These calculated values have been blurred a little, so none is exact

crystal, space group, system, functional, remark, result
BN, F-43m, "interstitial arsenic diffusion, zinc-blende, charge +5", approximate HSE06, "In r2SCAN a form with the displaced host atom further from the guest, or the host further rearranged, lies up to 1.0 eV below the lowest compact form", long-range migration barrier (in all three dimensions) 6.96 eV
BeO, P63mc, "Ni migration by the interstitial mechanism, wurtzite, charge 0", approximate r2SCAN, -, energy barrier for diffusion (excluding formation) (within the (0 0 1) plane) 0.64 eV
ZnS, F-43m, "hydrogen migration by the interstitial mechanism, zinc-blende, charge -1", approximate r2SCAN, -, migration barrier (in all three dimensions) 1.08 eV
SnO, -, "H in interstitial configuration with charge +1, tetragonal", approximate r2SCAN, -, migration barrier (within the (0 0 1) plane) 0.04 eV
Ga2O3, -, "+2 state of Ca_i, β-phase", approximate r2SCAN, -, migration barrier (along [0 1 0]) 1.09 eV
silicon, -, "0 state of substitutional Te on the Si sublattice diffusing with a Si vacancy, unpaired electrons: 2", approximate r2SCAN, "If the spin changes on the way, to 0 unpaired electrons, the barrier in r2SCAN could be as low as 1.95 eV; If the spin changes on the way, to 0 unpaired electrons, the barrier in HSE06 could be as low as 1.97 eV", migration barrier (in all three dimensions) 2.28 eV
ZnO, -, "Sn atom at an interstitial site, q = +2, wurtzite", approximate r2SCAN, -, migration barrier (within the (0 0 1) plane) 0.88 eV